Machine-learning estimates, not calculations

With surrogate r²SCAN+rVV10, we obtain for Fm-3m SrO(100) deposited on Pnma LaAsTe(101) an interface separation energy of 0.73 J/m2.
With surrogate r²SCAN+rVV10, we obtain for Pnma PdSi(011) deposited on P63/m Nb3Se4(11-20) an interface separation energy of 1 J/m2.
Calculations on Fm-3m TiC(100) on P213 PdGa(100) with surrogate r²SCAN+rVV10 yield an interface separation energy of 1.96 J/m2.
Calculations on P6/mmm LaGa2(0001) deposited on Pm-3n Nb3Te(100) with surrogate r²SCAN+rVV10 yield an interface separation energy of 2.9 J/m2.
With surrogate r²SCAN+rVV10, we obtain for Cmcm TiSi2(010) deposited on R-3m PdCoO2(0001) an interface separation energy of 5.25 J/m2.
Calculations on Ir(001) on MoB(110) (α-MoB structure) with surrogate r²SCAN+rVV10 (remark: this method has passed no lab check, and failed one on pairs that react) yield a work of interfacial separation per unit area of 5.15 J/m2.
Calculations on Pm-3m LaPd3(111) deposited on R-3m PdCoO2(0001) with surrogate r²SCAN+rVV10 yield an interface separation energy of 3.71 J/m2.
Calculations on Pm-3m YZn(111) deposited on I4/mmm Sr4P2O(110) with surrogate r²SCAN+rVV10 (remark: this method failed a lab check: work of separation) yield an interface separation energy of 1.32 J/m2.
Calculations on K(110) on RuB2(210) (ruthenium diboride structure) with surrogate r²SCAN+rVV10 (remark: this method has passed no lab check, and failed one on pairs that react) yield a work of interfacial separation per unit area of 1.35 J/m2.
With surrogate r²SCAN+rVV10, we obtain for Fm-3m NbN(100) deposited on I4/mcm Zr2Ni(110) an interface separation energy of 3.25 J/m2.
With surrogate r²SCAN+rVV10, we obtain for I4/mcm Pt3Ge(101) deposited on P63/mmc Dy(10-11) an interface separation energy of 4.04 J/m2.
Calculations on P4/mmm FePt(101) deposited on I-42d CuAlTe2(110) with surrogate r²SCAN+rVV10 (remark: this method failed a lab check: work of separation) yield an interface separation energy of 1.54 J/m2.